Estimates for ideal, clean interfaces

ML-predicted r2SCAN+rVV10 run on P4/mmm MnIr(110) on P21212 Pd7Se4(100) finished: work of interfacial separation = 3.21 J m-2